# Output of a DFT surrogate for materials that may not exist (not simulated directly)

ML-r2SCAN+U and HSE06 run on Co10Ge3O16 (R-3m) finished: total IR intensity = 17012 km/mol
ML-r2SCAN+rVV10 with HSE06 band edges run on 4H SiC(0001)A/Pd3P2S8(0001) (P-3m1) interface finished: CBO (SiC − Pd3P2S8) = 0.93 eV